# Neural-network predictions for materials that may not exist (not simulated directly)

compound & theory & remark & estimated Tauc gap [eV] \\
\hline
amorphous B71La29 oxide & ML-r2SCAN with HSE06's shift & a learned potential made the glass; this method failed a lab check & 6.6 \\
amorphous Bi56Zr44 oxide & ML-r2SCAN with HSE06's shift & a learned potential made the glass; this method failed a lab check & 3.5 \\